Surrogate-model predictions (not calculations).

[ML-DFT-HSE06] Cd3ZnTe4 (space group I-42m), Li on Zn's site (remark: further charges may be stable): transition level above valence band (0/-1) = 0.0 eV
[ML-DFT-r2SCAN] rhombohedral YUMn₂ (space group R3̄m, No. 166), (101̄4) facet: work function = 3.2 eV
[ML-r2SCAN+rVV10] amorphous Si₇₂N₂₈ (3.013 g/cc) (remark: a learned potential made the glass): Young's modulus = 199 GPa
[ML-r2SCAN+rVV10] Pd₃Pb₂Se₂ (2L) (remark: this method failed a lab check): work of separation = 0.54 J/m²
[ML-r2SCAN+rVV10] amorphous Ge13Te9Si7Se71 (remark: a learned potential made the glass): Young's modulus = 13 GPa
[ML-DFT-r2SCAN] interface between crystalline Nb₃Cr and HfO₂, interfacial oxygen 7 nm⁻² (remark: a learned potential made the glass): unrelaxed work of separation = 2.8 J/m²
[ML-DFT-r2SCAN] cubic Mg₂CrAl (space group Fm3̄m, No. 225), (110) facet: work function = 3.9 eV
[an ML model of the study of a defect (r2SCAN, against HSE06's band edges)] Ga2Ge2O7 (space group C2/c), interstitial C (remark: further charges may be stable): defect's formation energy in mid-gap, under the growth that favours it = 2.6 eV